Cs₂KIrF₆ (111) surface (space group P2/m), from the bulk band edges by ML-r²SCAN => ionization potential 4.29 eV